Estimated by a model fitted to DFT

According to surrogate DFT-HSE06, a defect pair of substitutional Y on the Hf site and a K interstitial in monoclinic hafnium dioxide (remark: shallow levels aren't counted) has a (+/0) CTL above the VBM of 0.3 eV.

According to ML-estimated DFT-HSE06, interstitial vanadium diffusion in zinc telluride (ZnTe) (2+ charge state) has a migration barrier of 1.33 eV.

According to ML-predicted DFT-HSE06, P on Zr's site next to W on Zr's site in HfZrO4 (Pc) (an ordered alloy) (remark: shallow levels aren't counted) has a (2+/+) CTL above the VBM of 3.6 eV.

At the estimated DFT-HSE06 level, Ba on Si's site next to Mg on Si's site in 4H-SiC (P63mc) shows an E_b for (Ba_Si-Mg_Si)⁻ from Ba_Si⁰ + Mg_Si⁻ (positive if bound) of 1 eV.

At the surrogate DFT-r2SCAN level, interstitial W (W_i) diffusion in indium(III) phosphide (InP) (6+ charge state) shows a migration barrier of 2.64 eV.

At the ML-DFT-HSE06 level, Hf on Ga's site next to a vacancy of N in wurtzite GaN (P63mc) shows an E_b for (Hf_Ga-V_N)²⁺ from Hf_Ga⁺ + V_N⁺ (positive if bound) of -0.57 eV.

At the estimated DFT-HSE06 level, a defect pair of substitutional W on the Al site and a Cu interstitial in alpha-aluminium oxide (R-3c) shows an E_b for (W_Al-Cu_i)⁴⁺ from W_Al²⁺ + Cu_i²⁺ (positive if bound) of -1.08 eV.

At the ML-DFT-HSE06 level, a defect pair of substitutional Ta on the Al site and a Na interstitial in aluminium nitride (AlN) shows an E_b for neutral defects (positive if bound) of 1.46 eV.

According to ML-predicted DFT-r2SCAN, interstitial Pt (Pt_i) diffusion in zinc-blende boron nitride (1+ charge state) has a migration barrier of 1.69 eV.

At the ML-DFT-HSE06 level, interstitial B (B_i) diffusion in α-quartz silicon dioxide (1+ charge state) shows a migration barrier of 1.4 eV.

According to estimated DFT-HSE06, a defect pair of substitutional Be on the Ca site and substitutional N on the F site in alpha-calcium difluoride has an E_b for (Be_Ca-N_F)⁻ from Be_Ca⁰ + N_F⁻ (positive if bound) of 1.07 eV.

According to ML-estimated DFT-HSE06, a defect pair of substitutional N on the O site and substitutional W on the Zr site in m-zirconium oxide (remark: shallow levels aren't counted) has a (4+/+) CTL above the VBM of 1.24 eV.